Predictions of a model fitted to DFT (not calculations).

Calculations on DyCdPO (space group P4/nmm, tetragonal) with ML-r2SCAN, without spin-orbit coupling, over all directions yield an electron effective mass of 0.59 electron masses.

With ML-r2SCAN+D4, we obtain for Ba4H2O2SCl2 (space group C2/c, monoclinic) a predicted band gap of 3.69 eV.